{"formula": "BN(0001) (P6_3/mmc)/CuGaS2(110) (I-42d)", "xc": "ML-r²SCAN+rVV10 with HSE06 band edges", "valence band lineup (film measured from the substrate) [eV]": -0.81}